Estimates, from a fitted model

For each compound: ML-estimated high-frequency dielectric constant; ML-estimated thermal conductivity [W/mK]
Zn0.03Cd0.97As2: 11.2 1.9
Na2NiF4: 1.87 3.4
Zn0.82Mn0.18Ga2Se4: 6.5 2.9
Sn0.34TePb0.66 (Fm-3m): 37.9 1.9
Al0.1Si0.9: 13.7 22
Fe2 O8 Si1 Y2 (C2/m): 4.09 4.0
Si0.9Ge0.1O2: 2.41 4.1
Bi3 S10 Sb3 Te3 Zr2: 15.0 0.73